These calculated values have been blurred a little, so none is exact.

For PtSSe/In2Se3-oct bilayer (remark: this method failed a lab check: barrier for holes), the ΔEv (bottom layer relative to the top layer) expected from approximate r²SCAN+rVV10 with HSE06 band edges is -0.3 eV.
Question: For WS₂/BiTeCl bilayer (remark: this method failed a lab check: barrier for holes), what is the ΔEv (bottom layer relative to the top layer) in approximate r²SCAN+rVV10 with HSE06 band edges? Answer: about -1.46 eV.
In the approximate r²SCAN+rVV10 with HSE06 band edges description of HgI2 on GeI2 (remark: this method failed a lab check: barrier for holes), the ΔEv (bottom layer relative to the top layer) is about 0.19 eV.
In this work, the ΔEv (bottom layer relative to the top layer) for BiTeBr/phosphorene bilayer (remark: unreliable, as it has next to no gap; this method failed a lab check: barrier for holes) at the approximate r²SCAN+rVV10 with HSE06 band edges level is about 1.42 eV.
For the ΔEv (bottom layer relative to the top layer) for LaOCl/CdCl₂ bilayer (remark: this method failed a lab check: barrier for holes), the approximate r²SCAN+rVV10 with HSE06 band edges value is -0.98 eV.
The short answer is that the approximate r²SCAN+rVV10 with HSE06 band edges ΔEv (bottom layer relative to the top layer) for MoS₂/SnS₂ bilayer (remark: this method failed a lab check: barrier for holes) is -1.00 eV.
Method: approximate r²SCAN+rVV10 with HSE06 band edges; property: ΔEv (bottom layer relative to the top layer); structure: MoS₂/PbI₂ bilayer (remark: this method failed a lab check: barrier for holes); value: about -0.8 eV.
The predicted ΔEv (bottom layer relative to the top layer) for Mo0.75W0.25S2 on HfS2 (remark: this method failed a lab check: barrier for holes), using approximate r²SCAN+rVV10 with HSE06 band edges, is about -0.92 eV.
For a system consisting of SnS₂/HfS₂ bilayer (remark: this method failed a lab check: barrier for holes), the approximate r²SCAN+rVV10 with HSE06 band edges ΔEv (bottom layer relative to the top layer) is 0.6 eV.
For reference, the approximate r²SCAN+rVV10 with HSE06 band edges ΔEv (bottom layer relative to the top layer) for TeO₂/phosphorene bilayer (remark: this method failed a lab check: barrier for holes) is about 1.20 eV.
The predicted ΔEv (bottom layer relative to the top layer) for PtTeS/WS₂ bilayer (remark: this method failed a lab check: barrier for holes), using approximate r²SCAN+rVV10 with HSE06 band edges, is about 0.57 eV.
The approximate r²SCAN+rVV10 with HSE06 band edges ΔEv (bottom layer relative to the top layer) for GeSe/SnSb₂Te₄ bilayer (remark: this method failed a lab check: barrier for holes) is about -0.03 eV.
For Ca(OH)₂/PtTeS bilayer (remark: unreliable, as it has next to no gap; this method failed a lab check: barrier for holes), the ΔEv (bottom layer relative to the top layer) at the approximate r²SCAN+rVV10 with HSE06 band edges level of theory is about 0.1 eV.
The approximate r²SCAN+rVV10 with HSE06 band edges value of the ΔEv (bottom layer relative to the top layer) for WTeS on MoSe2 (remark: this method failed a lab check: barrier for holes) is 0.4 eV.
Note that the approximate r²SCAN+rVV10 with HSE06 band edges ΔEv (bottom layer relative to the top layer) for BiBrTe/GaSe bilayer (remark: this method failed a lab check: barrier for holes) is about -0.88 eV.
Within the approximate r²SCAN+rVV10 with HSE06 band edges approximation, the ΔEv (bottom layer relative to the top layer) for W₀.₂₅Mo₀.₇₅Te₂/MgAl₂Se₄ bilayer (remark: this method failed a lab check: barrier for holes) takes the value -0.2 eV.
